formula  space group  functional  elastic shear modulus [GPa]
ZnSc5O8  F-43m  ML-r²SCAN  67
Y4CuGe8  Pmm2  ML-r²SCAN  53
MgMn₃Ga  P1̄, no. 2  ML-r²SCAN  42
PbGeSe₂  R3m, no. 160  ML-r2SCAN+rVV10  19